Values estimated by a neural network (not calculations).

Crystal; Space group; Case; Functional; Remark; Result
Sc2Ca4GeSe5; #12; -; ML-r2SCAN; -; formation energy per atom -1.9 eV per atom
germanium with an a-HfO1.22N0.52 overlayer; -; -; ML-r2SCAN with hybrid band edges; "a learned potential made the glass; this method failed a lab check"; CBO (Hf1O1.22N0.52 minus Ge) 2.0 eV
Ti2B2C; Cmcm; (010) surface; ML-RPBE; -; DFT-RPBE OH adsorption energy -0.8 eV
La(111) on Al2SiO5(101) (andalusite structure); -; -; ML-r2SCAN+rVV10 with HSE06 band edges; -; electron barrier height 1.9 eV